A fitted model's guesses for possibly hypothetical materials (not simulated directly).

* CdSe(0001) covered by SnP3: ML-r2SCAN with HSE06 band edges (remark: this method failed a lab check) p-type Schottky barrier 1.53 eV
* AlGaAs2(001) covered by TaPd2: ML-r2SCAN with HSE06 band edges (remark: this method failed a lab check) p-type Schottky barrier 0.80 eV
* β-Ga2O3(-201) covered by CaPb3: ML-r2SCAN with HSE06 band edges (remark: this method failed a lab check) p-type Schottky barrier 4.21 eV
* GaAs(001) covered by ZrCu5: ML-r2SCAN with HSE06 band edges (remark: this method failed a lab check) p-type Schottky barrier 0.74 eV
* CuGa2 on InAs(110): ML-r2SCAN with HSE06 band edges (remark: this method failed a lab check) p-type Schottky barrier 0.61 eV
* GaN(10-10) covered by NbIr3: ML-r2SCAN with HSE06 band edges (remark: this method failed a lab check) p-type Schottky barrier 2.01 eV
* Si(001) covered by ScPd, with O segregated at the interface: ML-r2SCAN with HSE06 band edges (remark: this method failed a lab check) p-type Schottky barrier 0.88 eV
* Ge(111) covered by PtZn: ML-r2SCAN with HSE06 band edges (remark: this method failed a lab check) p-type Schottky barrier 0.01 eV
* Si(001) covered by Y2In, with Pt segregated at the interface: ML-r2SCAN with HSE06 band edges (remark: this method failed a lab check) p-type Schottky barrier 0.90 eV
* AlSb(001) covered by Hf5Sn3: ML-r2SCAN with HSE06 band edges (remark: this method failed a lab check) p-type Schottky barrier 0.63 eV
* Ge(111) covered by IrTe2: ML-r2SCAN with HSE06 band edges (remark: this method failed a lab check) p-type Schottky barrier 0.00 eV
* Ge(111) covered by Y2Au: ML-r2SCAN with HSE06 band edges (remark: this method failed a lab check) p-type Schottky barrier 0.29 eV
* InAlAs2(001) covered by Ti5Te4: ML-r2SCAN with HSE06 band edges (remark: this method failed a lab check) p-type Schottky barrier 0.81 eV
* InGaAs2(001) covered by NbNi3: ML-r2SCAN with HSE06 band edges (remark: this method failed a lab check) p-type Schottky barrier 0.52 eV
* ZnO(10-10) covered by Ru2B3: ML-r2SCAN with HSE06 band edges (remark: this method failed a lab check) p-type Schottky barrier 2.57 eV
* YAg on c-BN(001): ML-r2SCAN with HSE06 band edges (remark: this method failed a lab check) p-type Schottky barrier 2.53 eV
* InP(110) covered by RhO2: ML-r2SCAN with HSE06 band edges (remark: this method failed a lab check) p-type Schottky barrier 0.79 eV
* β-Ga2O3(001) covered by HfOs: ML-r2SCAN with HSE06 band edges (remark: this method failed a lab check) p-type Schottky barrier 4.26 eV
* Nb3In on ZnO(0001): ML-r2SCAN with HSE06 band edges (remark: this method failed a lab check) p-type Schottky barrier 3.10 eV
* InAs(001) covered by CoSn2: ML-r2SCAN with HSE06 band edges (remark: this method failed a lab check) p-type Schottky barrier 0.60 eV
* AlN(10-10) covered by NiAl: ML-r2SCAN with HSE06 band edges (remark: this method failed a lab check) p-type Schottky barrier 2.99 eV
* TiCr2 on ZnS(001): ML-r2SCAN with HSE06 band edges (remark: this method failed a lab check) p-type Schottky barrier 2.31 eV
* 3C-SiC(001) covered by TiSb: ML-r2SCAN with HSE06 band edges (remark: this method failed a lab check) p-type Schottky barrier 1.96 eV
* c-BN(001) covered by ErPt3: ML-r2SCAN with HSE06 band edges (remark: this method failed a lab check; 4f levels left out) p-type Schottky barrier 2.19 eV